Machine-learning estimates, not calculations

β-Ga2O3, complex of selenium substituting for oxygen and a Mn_i interstitial / surrogate HSE06 (remark: shallow levels aren't counted) / +3/+2 transition level relative to the CBM (downward): 2.77 eV
germanium, K at an interstitial site and one As atom in place of a host Ge atom on neighbouring sites / estimated HSE06 (remark: shallow levels aren't counted) / E_C − ε(+2/0): 0.19 eV
wurtzite ZnO, nearest-neighbour pair of Re substituting for Zn and one Sn atom in place of a host Zn atom / ML-estimated HSE06 (remark: shallow levels aren't counted) / transition level below conduction band (+4/+3): 1.37 eV
hexagonal La2O3 in P-3m1, nearest-neighbor pair of Zn on the La site and Ge replacing a La atom / ML-HSE06 (remark: shallow levels aren't counted) / transition level below conduction band (+1/0): 4.45 eV
2H-WSe2, Na on W's site next to Sn on W's site / ML-estimated HSE06 (remark: shallow levels aren't counted) / transition level below conduction band (-2/-3): 0.42 eV
4H-SiC in P63mc, extra, interstitial N atom beside Sr in place of one Si atom / surrogate HSE06 (remark: shallow levels aren't counted) / -1/-2 level below the conduction band minimum: 0.57 eV